Crystal & Theory & Remark & Mass density [g cm⁻³] \\
\hline
a-Al$_{0.66}$P$_{0.25}$Hf$_{0.09}$O$_{x}$ & ML-r²SCAN+rVV10 & a learned potential made the glass & 3.52 \\
amorphous As62Zn20W18 oxide & ML-r²SCAN+rVV10 & a learned potential made the glass & 4.77 \\
a-Fe$_{0.66}$B$_{0.18}$Ta$_{0.16}$ & ML-r2SCAN meta-GGA & a learned potential made the glass & 9.72 \\
a-Si$_{0.77}$Zr$_{0.18}$Al$_{0.05}$O$_{x}$ & ML-r²SCAN+rVV10 & a learned potential made the glass & 2.71 \\
amorphous lanthanum yttrium strontium oxynitride (La$_{0.54}$Y$_{0.36}$Sr$_{0.1}$O$_{1.001}$N$_{0.299}$) & ML-r²SCAN+rVV10 & a learned potential made the glass & 5.58 \\
a-Fe$_{0.89}$B$_{0.06}$Zr$_{0.05}$ & ML-r2SCAN meta-GGA & a learned potential made the glass & 7.51 \\
a-Ta$_{0.45}$B$_{0.3}$Y$_{0.25}$ & ML-r2SCAN meta-GGA & a learned potential made the glass & 9.81 \\
a-Hf$_{0.75}$B$_{0.19}$Mg$_{0.06}$O$_{x}$ & ML-r²SCAN+rVV10 & a learned potential made the glass & 8.16 \\
amorphous phosphorus silicon oxynitride (P$_{0.61}$Si$_{0.39}$O$_{1.035}$N$_{0.847}$) & ML-r²SCAN+rVV10 & a learned potential made the glass & 2.77 \\
amorphous S9Ti91 & ML-r²SCAN+rVV10 & a learned potential made the glass & 4.58 \\
amorphous aluminum scandium oxide (Sc/(Al+Sc) = 0.13) & ML-r²SCAN+rVV10 & a learned potential made the glass & 3.25 \\
a-Si$_{0.9}$Nb$_{0.1}$O$_{x}$ & ML-r²SCAN+rVV10 & a learned potential made the glass & 2.41 \\
amorphous Te75Ta25 oxide & ML-r²SCAN+rVV10 & a learned potential made the glass & 6.07 \\
a-Si$_{0.6}$Mg$_{0.29}$Ba$_{0.11}$O$_{x}$ & ML-r²SCAN+rVV10 & a learned potential made the glass & 2.99 \\
amorphous Ti40La38W22 oxide & ML-r²SCAN+rVV10 & a learned potential made the glass & 5.68 \\
amorphous Si18Te48Ga34 & ML-r²SCAN+rVV10 & a learned potential made the glass & 4.87 \\
a-Se$_{0.52}$Ge$_{0.37}$Si$_{0.11}$ & ML-r²SCAN+rVV10 & a learned potential made the glass & 4.37 \\
a-Zr$_{0.75}$Al$_{0.25}$O$_{x}$ & ML-r²SCAN+rVV10 & a learned potential made the glass & 5.05 \\
amorphous As44La11Se25S20 & ML-r²SCAN+rVV10 & a learned potential made the glass & 4.49 \\
a-Zn$_{0.59}$La$_{0.41}$O$_{x}$ & ML-r²SCAN+rVV10 & a learned potential made the glass & 5.96 \\
amorphous Si46P27Nb27 oxide & ML-r²SCAN+rVV10 & a learned potential made the glass & 2.88 \\
a-Se$_{0.62}$Sb$_{0.22}$Ge$_{0.09}$Nb$_{0.07}$ & ML-r²SCAN+rVV10 & a learned potential made the glass & 4.84 \\
a-Zr$_{0.48}$N$_{0.44}$Ir$_{0.08}$ & ML-r2SCAN meta-GGA & a learned potential made the glass & 7.41 \\
amorphous silicon bismuth calcium oxynitride (Si$_{0.6}$Bi$_{0.35}$Ca$_{0.05}$O$_{0.888}$N$_{0.592}$) & ML-r²SCAN+rVV10 & a learned potential made the glass & 5.04 \\
a-Te$_{0.64}$Ga$_{0.36}$ & ML-r²SCAN+rVV10 & a learned potential made the glass & 5.37 \\
amorphous Sr57Ga15Al15Hf13 oxide & ML-r²SCAN+rVV10 & a learned potential made the glass & 5.03 \\
amorphous Al70Lu30 oxide & ML-r²SCAN+rVV10 & a learned potential made the glass & 5.28 \\
a-Hf$_{0.56}$Ta$_{0.28}$Sr$_{0.16}$O$_{x}$ & ML-r²SCAN+rVV10 & a learned potential made the glass & 8.21 \\
amorphous Ag59B38Ta3 oxide & ML-r²SCAN+rVV10 & a learned potential made the glass & 5.81 \\
a-Bi$_{0.76}$Nb$_{0.24}$ & ML-r2SCAN meta-GGA & a learned potential made the glass & 8.72 \\
a-Si$_{0.42}$Ge$_{0.25}$Al$_{0.18}$B$_{0.15}$O$_{x}$ & ML-r²SCAN+rVV10 & a learned potential made the glass & 2.65 \\
a-BiLaInO$_{x}$ (Bi:La:In = 50:38:12) & ML-r²SCAN+rVV10 & a learned potential made the glass & 7.22 \\